Machine-learning estimates:

Within ML-r2SCAN meta-GGA, CaIr2Si2 (Fddd) is found to have an ω_p of 2.80 eV. O diffusion via vacancies in Na2HfTeO6 (P2_1/c) (ion charge: -2, path: the easiest) was studied in ML-HSE06 on a learned potential's paths, where its migration energy equals 1.03 eV. Rb5In3Hg10Bi2Te12Se8 (P-1) (temperature: 300) was studied in ML-r2SCAN meta-GGA, where its direction-averaged phonon thermal conductivity of the isotopically pure crystal at room temperature from the Boltzmann transport equation with r2SCAN equals 0.240 W/mK. Within ML-HSE06 + SOC, AlGaP (Al content 81.25%)/InAlAs (In content 6.25%), coherently strained to (001)-oriented InP (remark: this method failed a lab check) is found to have a valence band offset E_v(Al0.8125Ga0.1875P) − E_v(In0.0625Al0.9375As) of -0.13 eV.